Machine-learning estimates, not calculations

Within ML-predicted HSE06, one Ca atom in place of a host C atom and F substituting for C on neighbouring sites in 4H-SiC is found to have a binding energy for E_F pinned at the conduction band's bottom of 2.23 eV.